Output of a DFT surrogate for real and hypothetical materials (not simulated directly).

formula	space group	system	theory	remark	result
tetragonal SnO2(110) covered by cubic TiC(100)	-	-	ML-r2SCAN+rVV10 with HSE06 band edges	this method failed a lab check	electron barrier -0.12 eV
intermetallic ScHfNi2	#38	-	ML-r²SCAN	-	formation energy -0.47 eV/atom
CaCu6Si2 (calcium copper silicide)	#123	(100)-oriented surface	an ML model of the study of adsorption in HSE06 (starting from r2SCAN's structures)	-	adsorption energy of COOH by HSE06 -1.70 eV
DyRh2Si2	I4/mmm	(001) surface	ML-r²SCAN	-	surface energy 1.74 J/m2
YTi2TaO8 (yttrium titanium tantalum oxide)	#12	-	ML-r²SCAN	-	shear modulus 81 GPa
Ag2MgSnS4 (silver magnesium tin sulfide)	#121	paired Ag-on-Mg and Mg-on-Ag antisites, charge: 0	ML-r2SCAN+rVV10	-	energy to exchange two nearby atoms 0.22 eV
Sr2InF7	P21/c	-	ML-r²SCAN	-	bulk modulus 75 GPa
Fe0.59B0.27Ta0.14 amorphous alloy	-	-	ML-r²SCAN	a learned potential made the glass	formation energy -0.03 eV/atom